Approximate values: calculated results with some random noise added.

Turning to a Si–Mg defect pair (SiHf–MgHf) in monoclinic HfO2 (remark: the host may rearrange around Mg_Hf–Si_Hf(0)), the approximate HSE binding energy (positive if they attract) (between neutral defects) amounts to 1.17 eV.
The approximate r²SCAN functional places the energy relative to the main interface site (as an interstitial, in the interface) for substitutional N on Ge or Si sites at the Si0.5Ge0.5/Si(111) interface (incorporated dose: 1.95x10^14 at/cm2) (remark: another sort of site lies lower; the alloy is an ordered stand-in) at about -0.13 eV.
Approximate HSE predicts the binding energy (positive if they attract) (between neutral defects) for C on Si's site next to interstitial H in 4H-SiC (P63mc) to be about 2.08 eV.
The value we adopt for the approximate HSE metastable transition level below conduction band (+2/+1) of Al on Y's site next to N on O's site in cubic Y2O3 (Ia-3) is 2.90 eV.
The approximate HSE number for the binding energy (positive if they attract) (between neutral defects) of interstitial H next to interstitial H in cubic BAs (F-43m) is about 1.67 eV.
For the conduction offset (film less substrate) of R-3m Ba3Nb2O8(01-12) on Fm-3m Ba2MgWO6(110), approximate r2SCAN+rVV10 with HSE06 band edges yields 2.34 eV.
Estimated transition level below conduction band (+4/0) for Al on Si's site next to B on C's site in 4H-SiC (P63mc) (approximate HSE): about 3.05 eV.
With approximate r2SCAN+rVV10, the work of separation for P21/c La2SiO5(10-1) on I4/mmm BaO2(001) is about 1.0 J/m².
At the approximate HSE level, the partition energy (inside In0.5Al0.5As less inside In0.5Ga0.5As) for nitrogen occupying the arsenic site at the boundary between the In0.5Al0.5As layer and the underlying In0.5Ga0.5As(001) (incorporated dose: 1.44x10^14 at/cm2) is about -0.60 eV.
In this work, the binding energy (positive if they attract) (Be_Al(-1) + v_As(+3) → Be_Al–v_As(+2)) for Be on Al's site next to a vacancy of As in zinc-blende AlAs (F-43m) at the approximate HSE level is about 1.64 eV.
At the approximate r²SCAN level, the migration barrier (along [1 -1 -1]) for V(Hf)-mediated Si(Hf) diffusion in monoclinic HfO2 (q=-4) is about 5.1 eV.
Next is sample 2 of the contact of amorphous Co0.50Si0.50 on silicon with Si replaced by As at plane 3, site 3 (4 Si neighbours), where approximate r2SCAN (VASP, relaxed) puts the shift of the electron barrier at about -0.61 eV.
For C on Si's site next to interstitial H in beta-Si3N4 (P63/m), approximate HSE gives the transition level above valence band (+1/-1) as about 3.0 eV.
The approximate r²SCAN prediction for the upper bound on the migration barrier (in all three dimensions) of interstitial Au (Au(i)) diffusion in β-Ga2O3 (q=+1) is about 2.9 eV.
If you need the binding energy (positive if they attract) (Fermi level at the conduction band's bottom) for a vacancy–Zn defect pair (VAs–ZnGa) in CuAu-type InGaAs2 (atomically ordered alloy), approximate HSE gives about 0.3 eV.
For the β-Al0.75In0.5Ga0.75O3–β-Ga2O3 heterointerface, (001) orientation, at the in-plane lattice constant of β-Ga2O3, approximate dielectric-dependent hybrid with spin–orbit coupling gives the electron barrier from the first layer into the second as about 0.01 eV.
Using approximate r2SCAN+rVV10, we find that the work of separation for Zr5Te6(10-10) [P-3m1] deposited on HfSi(001) [Pnma] is 2.18 J/m².
Estimated segregation energy per defect for a Σ5(210) grain boundary in Rh with O in hole 1 (approximate LDA (VASP, on a learned potential's structure)): -1.67 eV.
